# Approximate values from a learned model

* a-Al2O3 covered by IrAu: ML-r²SCAN (remark: a learned potential made the glass; this method failed a lab check) effective work function (EWF) 4.97 eV
* As17Ga39Se16Te28 glass: ML-r²SCAN with HSE06's shift (remark: a learned potential made the glass; this method failed a lab check) predicted optical gap E_opt from Tauc extrapolation 1.12 eV